Estimated by a model fitted to DFT

SrRuO<sub>3</sub>(010) on top of TlBr(110) | ML-predicted r2SCAN+rVV10 (remark: this method failed a lab check: work of separation) | work of separation 0.71 J/m²
Pt<sub>3</sub>Si(10-1) on top of Bi(01-12) | ML-predicted r2SCAN+rVV10 | work of separation 1.72 J/m²
BaAgP(10-10) on top of Te(10-10) | ML-predicted r2SCAN+rVV10 | work of separation 0.75 J/m²
LaMg<sub>3</sub>(100) on top of Bi<sub>2</sub>Ti<sub>4</sub>O<sub>11</sub>(100) | ML-predicted r2SCAN+rVV10 (remark: this method failed a lab check: work of separation) | work of separation 2.08 J/m²
MgSe(100) on top of SrTiO<sub>3</sub>(110) | ML-predicted r2SCAN+rVV10 | work of separation 0.88 J/m²
Ni<sub>2</sub>B(110) on top of A15 W(100) | ML-predicted r2SCAN+rVV10 | work of separation 5.5 J/m²
Ni(111) on top of TaNi<sub>3</sub>(010) | ML-predicted r2SCAN+rVV10 | work of separation 4.55 J/m²
Ir<sub>2</sub>Si(010) on top of NbGa<sub>3</sub>(001) | ML-predicted r2SCAN+rVV10 | work of separation 4.32 J/m²
ZrIr<sub>3</sub>(100) on top of LaRu<sub>2</sub>(111) | ML-predicted r2SCAN+rVV10 | work of separation 3.87 J/m²
Fm-3m CsH(100) on Fm-3m Cs2ZrCl6(100) | ML-predicted r2SCAN+rVV10 | work of separation 0.19 J/m²
BaNbO<sub>3</sub>(100) on top of NbO(100) | ML-predicted r2SCAN+rVV10 | work of separation 4.92 J/m²
Pbcn Mo2C(101) on R-3m Ba3V2O8(01-15) | ML-predicted r2SCAN+rVV10 (remark: this method failed a lab check: work of separation) | work of separation 1.59 J/m²